Estimated by a model fitted to DFT

At the ML-predicted r²SCAN+rVV10 level, tetragonal Ta2Si(112)/tetragonal MoO2(101) shows a work of separation of 3.7 J m-2.

At the ML-predicted r²SCAN+rVV10 level, CrB-type TaB(010)/hexagonal CrSi2(10-10) (remark: this method failed a lab check: work of separation) shows a work of separation of 5.1 J m-2.